Learned estimates of DFT results for known or invented materials (not simulated directly):

Sc10H18O6 (P21/c) | ML-r²SCAN+rVV10 shifted to the HSE06 gap | Abbe's number 12.2
M'-GdTaO4 (010) covered by orthorhombic PbCl2 (001) | ML-r²SCAN+rVV10 | interface dipole potential -0.32 eV
monoclinic BaMn6ZnTeO15 (Cm) | ML-r²SCAN+U | splitting between the top valence band and the next same-spin band 0.207 eV
tetragonal MnInGaTe4 (I-4) | ML-r²SCAN+rVV10 and PBEsol+U | highest piezoelectric d constant for shear deformation 5.6 pC/N
orthorhombic CoFe2B4 (Immm) | ML-r2SCAN | elastic constant C66 170.9 GPa
cubic Sb2S (Pn-3m) | ML-r2SCAN | polaron mass for holes 0.46 m_0
tetragonal Ag4Zn (I4/m) | ML-r2SCAN | atomization energy per atom 2.58 eV atom⁻¹
tetragonal Mn6NiRh (P4/mmm) | ML-r2SCAN | width of the photon-energy range with hyperbolic dispersion 0.000 eV
rhombohedral ZnBeTe2 (R3m) | ML-r²SCAN+rVV10 shifted to the HSE06 gap | Δn(589 nm) 0.042
Y2Rh5InSi2 (Pm-3m) | ML-r2SCAN | vib. free energy (298 K) -18 meV per atom
rhombohedral GaSnCl3 (R-3) | ML-r²SCAN + spin-orbit coupling | k-linear conduction-band spin-splitting coefficient 0.0000 eV Å
orthorhombic NbIr6Zn5 (Cmmm) | ML-r2SCAN | minimum plasma energy ħω_p 4.83 eV